Rough figures, taken from calculations and perturbed at random.

Result for the oxygen interstitial defect at the interface formed by GaP on the (001) face of silicon (1.69 × 10¹⁴ atoms per square centimeter), approximate DFT-HSE06 level, ΔE_seg (GaP bulk → interface): -1.54 eV.
Within the approximate PBE0 approximation, the ε(1+/0) − Ev for the Y–La complex (YZr–LaZr) in baddeleyite (ZrO2) (remark: the host may rearrange around La_Zr–Y_Zr(+1)) takes the value 1.09 eV.
The value we adopt for the approximate DFT-r2SCAN E(Si site, bulk Si0.25Ge0.75) − E(main interface site) of Ge on (001)-oriented Si0.25Ge0.75 with In occupying Ge or Si lattice sites at the interface (1.59 × 10¹⁴ atoms per square centimeter) (remark: the alloy is an ordered stand-in) is 0.18 eV.
The approximate DFT-r2SCAN value of the segregation energy at the most favourable site for Na in Au at 400 K is about -0.28 eV.
Density functional theory with approximate r2SCAN with hybrid band edges puts the hole tunneling barrier for amorphous Al0.5B0.5O0.33N0.78 on Si (remark: a learned potential made the glass; this method failed its lab check) at about 1.77 eV.
For a system consisting of B migration by the interstitial mechanism in ZrO2 (P21/c, monoclinic, charge +3), the approximate DFT-r2SCAN upper bound for the barrier height of long-range 3-D migration is 3.15 eV.
Next is a fcc Cu (100)/P-Ti3AlC (100) stack, where approximate r2SCAN+rVV10 puts the work of separation W_sep at 2.92 J/m2.
The highest transition state energy for dopant hopping obtained with approximate DFT-r2SCAN for Si migration by the vacancy mechanism in CdTe (F-43m, zinc-blende, on Cd's site, paired with a vacancy of Cd, charge 0) is 2.26 eV.
The approximate DFT-r2SCAN prediction for the Em (3D) of migration of the Se_{As}–Vac_{As} pair in zinc-blende GaAs (+2 charge state) (remark: The guest and the vacancy have formal charges of one sign, so they may repel, and be kept together only by the definition) is 2.5 eV.
Estimated electron Schottky barrier for a Lu3Si5/Si (001) Schottky junction, with O segregation (remark: this method failed its lab check) (approximate r2SCAN with HSE06 band edges): 0.19 eV.
Evaluating the change in electron Schottky barrier height for Al_Ge at the a-Ti0.33(Si,Ge)0.67/Si0.5Ge0.5 contact (plane 3, site 3, 3 Ge + 1 Si neighbours, sample 4) with approximate HSE06+SOC gives about 0.44 eV.
Q: What is the approximate DFT-HSE06 binding energy of the complex for EF at midgap (isolated defects minus complex) for Si on As's site next to interstitial Li in zinc-blende GaAs (F-43m)? A: about 0.63 eV.
The predicted electron Schottky barrier for the NiTe2–BiOI monolayer interface (remark: this method failed a lab check: a barrier's change between two contacts, against spectra), using approximate r2SCAN+rVV10 with HSE06 band edges, is -0.1 eV.
The approximate r2SCAN+rVV10 with HSE06 band edges value of the valence band offset Ev(film) − Ev(substrate) for orthorhombic YF3 (010) deposited on tetragonal Ca4Sb2O (001) is about -6.9 eV.
